Estimates for ideal, clean interfaces

{"compound": "emplectite BiCuS2 (001) with a cubic Nb3Sn (111) overlayer", "method": "ML-predicted r2SCAN+rVV10", "remark": "this method failed a lab check: work of separation", "ideal work of separation [J/m2]": 3.1}